Surrogate-model predictions for real and hypothetical materials.

With ML-r2SCAN, we obtain for LiMn6O12 (P1, no. 1) an effective hole mass of 10.7 mₑ.

With ML-r²SCAN+rVV10 with HSE06 band edges, we obtain for SrN2O6(110) on top of CdZnTe2(100) [zincblende (110)] a valence-band edge of SrN2O6 above that of CdZnTe2 of -4.19 eV.

Calculations on amorphous Ti20S80 with an ML model of a learned potential yield a mass density ρm of 2.73 g/cc.

Calculations on the Os(10-10)/ML antimonene contact with ML-r²SCAN+rVV10 with HSE06 band edges (remark: this method failed a lab check) yield a Schottky barrier height for electrons of 1.01 eV.

Calculations on Fe5Ta2O10 (Cmc21, no. 36) with ML-HSE06 yield an optical permittivity ε_opt of 4.57.

With ML-r2SCAN, we obtain for the (2 1 0) facet of VAs (Pnma, no. 62) a specific surface energy of 1.32 J/m2.

Calculations on Se vacancy in LiY2AgSe4 (P2/m) with ML-r²SCAN with HSE06 band edges (remark: further charges may be stable) yield a (0/-1) level relative to the valence band maximum of 1.95 eV.

With ML-r2SCAN, we obtain for the (1 0 2) facet of BaCu6Si2 (P4/mmm, no. 123) a work function φ of 3.63 eV.

With ML-r2SCAN, we obtain for ThCrIn3Ag2 (Pnma, no. 62) an average linear thermal expansion coefficient at 300 K of 16.3 ppm/°C.

Calculations on the (1 1 -2) facet of Rb10Ge4MoS16 (Cm, no. 8) with ML-r2SCAN yield a specific surface energy of 0.18 J/m2.

With ML-r²SCAN+rVV10, we obtain for a neutral Cs vacancy in Cs3GaP2 (C2/c) (Cs-rich) a ΔEf of 1.80 eV.

Calculations on AlInCuPd9Ru3 (P-31m, no. 162) with ML-r2SCAN yield a formation enthalpy of -0.17 eV per atom.

Calculations on Fm-3m ZrC(100) on Pm-3m YbHg(100) with ML-r²SCAN+rVV10 (remark: this method failed a lab check) yield a work of interfacial separation of 1.94 J/m2.

Calculations on ZnTeO4 (F-43m, no. 216) with ML-r2SCAN yield an average linear thermal expansion coefficient at 300 K of 1.0 ppm/°C.

Calculations on InGa28H2N4O (P4mm) with ML-r2SCAN yield a modulus of rigidity of 35.2 GPa.

With ML-r²SCAN and r²SCAN+rVV10, we obtain for K2Hg3Ge2Te8 (C2, no. 5) a static relative permittivity of 15.5.